In₀.₈₇₅Al₀.₁₂₅P–Al₀.₃₇₅Ga₀.₆₂₅As₀.₃₇₅Sb₀.₆₂₅ heterointerface, (001) orientation, at the in-plane lattice constant of InP by ML-HSE06 with spin–orbit coupling (remark: this method failed a lab check) → E_c(Al₀.₃₇₅Ga₀.₆₂₅As₀.₃₇₅Sb₀.₆₂₅) - E_c(In₀.₈₇₅Al₀.₁₂₅P) 0.45 eV
Al₀.₃₁₂₅Ga₀.₆₈₇₅As₀.₈₇₅P₀.₁₂₅–GaAs₀.₆₂₅Sb₀.₃₇₅ heterointerface, (001) orientation, at the in-plane lattice constant of GaAs by ML-HSE06 with spin–orbit coupling (remark: this method failed a lab check) → E_c(GaAs₀.₆₂₅Sb₀.₃₇₅) - E_c(Al₀.₃₁₂₅Ga₀.₆₈₇₅As₀.₈₇₅P₀.₁₂₅) -0.18 eV
AlP/In0.625Al0.375As0.375P0.625 on In0.125Al0.875As(001) by ML-HSE06 with spin–orbit coupling (remark: this method failed a lab check) → E_c(In₀.₆₂₅Al₀.₃₇₅As₀.₃₇₅P₀.₆₂₅) - E_c(AlP) 0.48 eV
In₀.₆₂₅Ga₀.₃₇₅As–In₀.₁₂₅Al₀.₃₇₅Ga₀.₅As₀.₆₂₅Sb₀.₃₇₅ heterointerface, (110) orientation, at the in-plane lattice constant of GaAs₀.₁₂₅P₀.₈₇₅ by ML-HSE06 with spin–orbit coupling (remark: this method failed a lab check) → E_c(In₀.₁₂₅Al₀.₃₇₅Ga₀.₅As₀.₆₂₅Sb₀.₃₇₅) - E_c(In₀.₆₂₅Ga₀.₃₇₅As) 0.38 eV
Al0.25Ga0.75Sb/Al0.6875Ga0.3125As on AlP(001) by ML-HSE06 with spin–orbit coupling (remark: this method failed a lab check) → E_c(Al₀.₆₈₇₅Ga₀.₃₁₂₅As) - E_c(Al₀.₂₅Ga₀.₇₅Sb) 0.21 eV
In₀.₆₂₅Ga₀.₃₇₅As–In₀.₆₈₇₅Ga₀.₃₁₂₅P heterointerface, (001) orientation, at the in-plane lattice constant of In₀.₅Al₀.₅As by ML-HSE06 with spin–orbit coupling (remark: this method failed a lab check) → E_c(In₀.₆₈₇₅Ga₀.₃₁₂₅P) - E_c(In₀.₆₂₅Ga₀.₃₇₅As) 0.46 eV
In₀.₃₇₅Al₀.₀₆₂₅Ga₀.₅₆₂₅As–In₀.₂₅Al₀.₇₅As₀.₁₂₅P₀.₈₇₅ heterointerface, (110) orientation, at the in-plane lattice constant of GaAs₀.₄₃₇₅Sb₀.₅₆₂₅ by ML-HSE06 with spin–orbit coupling (remark: this method failed a lab check) → E_c(In₀.₂₅Al₀.₇₅As₀.₁₂₅P₀.₈₇₅) - E_c(In₀.₃₇₅Al₀.₀₆₂₅Ga₀.₅₆₂₅As) 0.52 eV
InP–MgS₀.₅₆₂₅Se₀.₁₂₅Te₀.₃₁₂₅ heterointerface, (110) orientation, at the in-plane lattice constant of InP by ML-HSE06 with spin–orbit coupling (remark: this method failed a lab check) → E_c(MgS₀.₅₆₂₅Se₀.₁₂₅Te₀.₃₁₂₅) - E_c(InP) 0.88 eV
Hg0.5Cd0.5Se/MgS on GaAs(001) by ML-HSE06 with spin–orbit coupling (remark: this method failed a lab check) → E_c(MgS) - E_c(Hg₀.₅Cd₀.₅Se) 1.72 eV
GaAs–Zn₀.₇₅Cd₀.₂₅Se₀.₉₃₇₅Te₀.₀₆₂₅ heterointerface, (001) orientation, at the in-plane lattice constant of InP by ML-HSE06 with spin–orbit coupling (remark: this method failed a lab check) → E_c(Zn₀.₇₅Cd₀.₂₅Se₀.₉₃₇₅Te₀.₀₆₂₅) - E_c(GaAs) 0.18 eV
Al₀.₁₈₇₅Ga₀.₈₁₂₅As–Cd₀.₁₂₅Mg₀.₈₇₅S heterointerface, (110) orientation, at the in-plane lattice constant of Ge by ML-HSE06 with spin–orbit coupling (remark: this method failed a lab check) → E_c(Cd₀.₁₂₅Mg₀.₈₇₅S) - E_c(Al₀.₁₈₇₅Ga₀.₈₁₂₅As) 0.13 eV
In₀.₁₈₇₅Al₀.₃₁₂₅Ga₀.₅N–In₀.₂₅Ga₀.₇₅P heterointerface, (0001) orientation, at the in-plane lattice constant of GaN by ML-HSE06 with spin–orbit coupling (remark: this method failed a lab check) → E_c(In₀.₂₅Ga₀.₇₅P) - E_c(In₀.₁₈₇₅Al₀.₃₁₂₅Ga₀.₅N) 0.27 eV
GaAs₀.₅₆₂₅Sb₀.₄₃₇₅–In₀.₆₂₅Al₀.₃₇₅P₀.₅Sb₀.₅ heterointerface, (001) orientation, at the in-plane lattice constant of InP by ML-HSE06 with spin–orbit coupling (remark: this method failed a lab check) → E_c(In₀.₆₂₅Al₀.₃₇₅P₀.₅Sb₀.₅) - E_c(GaAs₀.₅₆₂₅Sb₀.₄₃₇₅) 0.41 eV
InAs₀.₇₅Sb₀.₂₅–InAs₀.₉₃₇₅Sb₀.₀₆₂₅ heterointerface, (001) orientation, at the in-plane lattice constant of AlP₀.₁₈₇₅Sb₀.₈₁₂₅ by ML-HSE06 with spin–orbit coupling (remark: this method failed a lab check) → E_c(InAs₀.₉₃₇₅Sb₀.₀₆₂₅) - E_c(InAs₀.₇₅Sb₀.₂₅) -0.08 eV
In₀.₈₇₅Al₀.₁₂₅As–Cd₀.₆₂₅Mg₀.₃₇₅Se heterointerface, (001) orientation, at the in-plane lattice constant of Hg₀.₆₈₇₅Zn₀.₃₁₂₅Se by ML-HSE06 with spin–orbit coupling (remark: this method failed a lab check) → E_c(Cd₀.₆₂₅Mg₀.₃₇₅Se) - E_c(In₀.₈₇₅Al₀.₁₂₅As) 0.39 eV
Hg₀.₀₆₂₅Cd₀.₉₃₇₅S₀.₇₅Te₀.₂₅–In₀.₅₆₂₅Al₀.₁₈₇₅Ga₀.₂₅As heterointerface, (001) orientation, at the in-plane lattice constant of GaAs by ML-HSE06 with spin–orbit coupling (remark: this method failed a lab check) → E_c(In₀.₅₆₂₅Al₀.₁₈₇₅Ga₀.₂₅As) - E_c(Hg₀.₀₆₂₅Cd₀.₉₃₇₅S₀.₇₅Te₀.₂₅) 0.32 eV
In₀.₅Ga₀.₅As–AlAs₀.₈₇₅Sb₀.₁₂₅ heterointerface, (110) orientation, at the in-plane lattice constant of Ge by ML-HSE06 with spin–orbit coupling (remark: this method failed a lab check) → E_c(AlAs₀.₈₇₅Sb₀.₁₂₅) - E_c(In₀.₅Ga₀.₅As) 0.29 eV
Si₀.₄₃₇₅Ge₀.₅₆₂₅–Si₀.₄₀₆₂₅Ge₀.₅₉₃₇₅ heterointerface, (001) orientation, at the in-plane lattice constant of Si by ML-HSE06 with spin–orbit coupling (remark: this method failed a lab check) → E_c(Si₀.₄₀₆₂₅Ge₀.₅₉₃₇₅) - E_c(Si₀.₄₃₇₅Ge₀.₅₆₂₅) 0.02 eV
Ge–In₀.₃₁₂₅Ga₀.₆₈₇₅P₀.₉₃₇₅Sb₀.₀₆₂₅ heterointerface, (001) orientation, at the in-plane lattice constant of GaAs by ML-HSE06 with spin–orbit coupling (remark: this method failed a lab check) → E_c(In₀.₃₁₂₅Ga₀.₆₈₇₅P₀.₉₃₇₅Sb₀.₀₆₂₅) - E_c(Ge) 0.24 eV
Si₀.₀₆₂₅Ge₀.₉₃₇₅–MgS₀.₅Se₀.₅ heterointerface, (001) orientation, at the in-plane lattice constant of GaAs by ML-HSE06 with spin–orbit coupling (remark: this method failed a lab check) → E_c(MgS₀.₅Se₀.₅) - E_c(Si₀.₀₆₂₅Ge₀.₉₃₇₅) 0.37 eV
GaAs₀.₃₇₅Sb₀.₆₂₅–In₀.₀₆₂₅Al₀.₉₃₇₅As heterointerface, (001) orientation, at the in-plane lattice constant of InAs by ML-HSE06 with spin–orbit coupling (remark: this method failed a lab check) → E_c(In₀.₀₆₂₅Al₀.₉₃₇₅As) - E_c(GaAs₀.₃₇₅Sb₀.₆₂₅) 0.28 eV
In₀.₀₆₂₅Al₀.₉₃₇₅Sb–In₀.₅Ga₀.₅Sb heterointerface, (001) orientation, at the in-plane lattice constant of CdS₀.₆₈₇₅Te₀.₃₁₂₅ by ML-HSE06 with spin–orbit coupling (remark: this method failed a lab check) → E_c(In₀.₅Ga₀.₅Sb) - E_c(In₀.₀₆₂₅Al₀.₉₃₇₅Sb) -0.46 eV
Al₀.₇₅Ga₀.₂₅As₀.₆₂₅Sb₀.₃₇₅–In₀.₈₁₂₅Al₀.₁₈₇₅As heterointerface, (001) orientation, at the in-plane lattice constant of InP by ML-HSE06 with spin–orbit coupling (remark: this method failed a lab check) → E_c(In₀.₈₁₂₅Al₀.₁₈₇₅As) - E_c(Al₀.₇₅Ga₀.₂₅As₀.₆₂₅Sb₀.₃₇₅) -0.84 eV
In₀.₆₈₇₅Al₀.₃₁₂₅As–GaAs₀.₂₅Sb₀.₇₅ heterointerface, (001) orientation, at the in-plane lattice constant of InP by ML-HSE06 with spin–orbit coupling (remark: this method failed a lab check) → E_c(GaAs₀.₂₅Sb₀.₇₅) - E_c(In₀.₆₈₇₅Al₀.₃₁₂₅As) 0.38 eV